Predictions of a model fitted to DFT for known or invented materials

compound, symmetry, case, method, surface energy [J/m^2]
arsenic anhydride(112), Pnma, -, ML-r²SCAN, 0.56
MnRh2Si2, I4/mmm, (100) surface, ML-r²SCAN, 1.72
Ag8Bi3Ge4WO16(1-10), P1, -, ML-r²SCAN, 0.45
Sr2Ga3Ge, Pmm2, (211) surface, ML-r2SCAN+rVV10, 0.96
PtOF2(131), C2/m, -, ML-r²SCAN, 0.56
Nb5N2(001), P21, -, ML-r²SCAN, 2.62
Sr7ScZn17Ru21Rh4(21-31), P6/mmm, -, ML-r²SCAN, 1.46
NiPdSi2(101), Pmn21, -, ML-r²SCAN, 1.45
lanthanum sesquioxide(0001), P-3m1, -, ML-r²SCAN, 0.79
Ca2P(10-17), R-3m, -, ML-r²SCAN, 0.52
Sr4Ca4Ti3Ge5O24(011), P1, -, ML-r²SCAN, 1.25
Ra2YBiO6(211), Fm-3m, -, ML-r²SCAN, 1.23
IrTiFe4(21-30), P63mc, -, ML-r²SCAN, 2.55
AlFe2B2(120), Pmc21, -, ML-r²SCAN, 2.20
YCrSi2(110), Cmcm, -, ML-r²SCAN, 1.49
Li2PdSe4I4Br4(211), I-4, -, ML-r2SCAN+rVV10, 0.22
Cs2PbC14Bi6(0001), P-3, -, ML-r2SCAN+rVV10, 0.16
GeSnTe4, Cmc21, (010) surface, ML-r2SCAN+rVV10, 0.20
Hf7Hg10N2(201), P213, -, ML-r²SCAN, 1.10
Y4Mg11Si2PdAu6(0001), P3m1, -, ML-r²SCAN, 0.94
NaCdAs, Pnma, (012) surface, ML-r2SCAN+rVV10, 0.63
Fe16Ni7Ge(20-1), Cm, -, ML-r²SCAN, 2.27
Mg2Ag5In5, Pmmm, (210) surface, ML-r²SCAN, 0.59
LiCuMgGeS4(10-1), Pc, -, ML-r²SCAN, 0.46
ReTeS(110), P213, -, ML-r²SCAN, 0.74
NbVGeC(10-10), P63mc, -, ML-r²SCAN, 1.84
Ba3TeAs2S10(010), P-1, -, ML-r²SCAN, 0.25
Nd2SeS2, P-1, (201) surface, ML-r2SCAN+rVV10, 0.67
YMgAl(10-11), P-62m, -, ML-r²SCAN, 1.30
TaCa2(210), I4/mmm, -, ML-r²SCAN, 0.65
Ga2TiO5(10-3), P21, -, ML-r²SCAN, 1.10
SnGeP2O6, I41/amd, (100) surface, ML-r²SCAN, 0.17